- cubic Ni2InSe4 (nickel indium selenide) in Fd-3m, #227, (311) slab: ML-r2SCAN meta-GGA (r2SCAN) adsorption energy for *H -0.25 eV
- hexagonal PrCo4B (praseodymium cobalt boride) in P6/mmm, #191, (10-13) slab: ML-RPBE energy of oxygen adsorption with the revised Perdew–Burke–Ernzerhof (RPBE) functional -1.43 eV
- orthorhombic Tb2Se3 (terbium selenide) in Cmcm, #63, (101) slab: an ML model of the study of adsorption in HSE06+D4 (starting from r2SCAN+rVV10's structures) adsorption energy ΔE_O calculated with HSE06+D4 0.72 eV
- Rb3IrO4 in I4/mmm, (105) surface: an ML model of the study of adsorption in HSE06+D4 (starting from r2SCAN's structures) adsorption energy ΔE_F calculated with HSE06+D4 -0.50 eV
- tetragonal Ba3CuRhN3 (barium copper rhodium nitride) in P4/mmm, #123, (103) slab: an ML model of the study of adsorption in HSE06+D4 (starting from r2SCAN+rVV10's structures) adsorption energy ΔE_S calculated with HSE06+D4 -2.41 eV
- tetragonal CaNaCu4Si4 (calcium sodium copper silicide) in P4/mmm, #123, (103) slab: an ML model of the study of adsorption in HSE06+D4 (starting from r2SCAN's structures) adsorption energy ΔE_S calculated with HSE06+D4 -1.89 eV
- orthorhombic intermetallic La2SnBi in Cmcm, #63, (130) slab: ML-RPBE energy of hydrogen adsorption with the revised Perdew–Burke–Ernzerhof (RPBE) functional -0.33 eV
- cubic intermetallic CoAl in P213, #198, (100) slab: an ML model of the study of adsorption in HSE06+D4 (starting from r2SCAN+rVV10's structures) adsorption energy ΔE_S calculated with HSE06+D4 -2.18 eV
- cubic SrSe (strontium selenide) in Fm-3m, #225, (100) slab: an ML model of the study of adsorption in HSE06 (starting from r2SCAN's structures) F adsorption energy (HSE06) 0.92 eV
- CaLaNiSi in R3m, (11-20) surface: ML-RPBE ΔE_OH* (RPBE) -2.03 eV
- L12 Pt3V, (111) slab: ML-r2SCAN NH3 adsorption energy (r2SCAN) -1.24 eV
- CsScNi4P4 in P4/mmm, (001) surface: an ML model of the study of adsorption in HSE06 (starting from r2SCAN+rVV10's structures) O adsorption energy (HSE06) 0.31 eV
- orthorhombic K3TiF7 (potassium titanium fluoride) in Amm2, #38, (010) slab: ML-RPBE energy of hydrogen adsorption with the revised Perdew–Burke–Ernzerhof (RPBE) functional 0.86 eV
- cubic IrInSi (iridium indium silicide) in F-43m, #216, (111) slab: ML-RPBE energy of carbon adsorption with the revised Perdew–Burke–Ernzerhof (RPBE) functional 3.48 eV
- cubic intermetallic TiNbCrIr in F-43m, #216, (111) slab: ML-RPBE energy of nitrogen adsorption with the revised Perdew–Burke–Ernzerhof (RPBE) functional -1.99 eV
- orthorhombic intermetallic ScIrGa2 in Cmmm, #65, (131) slab: ML-RPBE ΔE_CH3* (RPBE) 0.65 eV
- tetragonal SbZrZn in P4/nmm, #129, (111) slab: ML-r2SCAN CO adsorption energy (r2SCAN) -1.49 eV
- hexagonal Mo5Sb3 (molybdenum antimonide) in P63/mcm, #193, (10-10) slab: an ML model of the study of adsorption in HSE06 (starting from r2SCAN's structures) O adsorption energy (HSE06) -0.70 eV
- tetragonal NbMoN (niobium molybdenum nitride) in P4/nmm, #129, (101) slab: ML-r2SCAN meta-GGA (r2SCAN) adsorption energy for *H -1.11 eV
- cubic Fe6Zn2C (iron zinc carbide) in Fm-3m, #225, (311) slab: ML-BEEF-vdW, on RPBE's structures E_ads of OH (BEEF-vdW) -0.87 eV
- cubic intermetallic IrSn2 in Fm-3m, #225, (111) slab: ML-r2SCAN meta-GGA (r2SCAN) adsorption energy for *N 1.50 eV
- tetragonal La5CrSe4 (lanthanum chromium selenide) in I4/m, #87, (310) slab: ML-RPBE energy of hydrogen adsorption with the revised Perdew–Burke–Ernzerhof (RPBE) functional -0.51 eV
- monoclinic Cu6Co4Mg2Lu2La in C2/c, #15, (11-1) slab: ML-RPBE energy of hydrogen adsorption with the revised Perdew–Burke–Ernzerhof (RPBE) functional -0.59 eV
- orthorhombic SrIrO3 (strontium iridium oxide) in Pnma, #62, (100) slab: ML-r2SCAN meta-GGA (r2SCAN) adsorption energy for *S -0.74 eV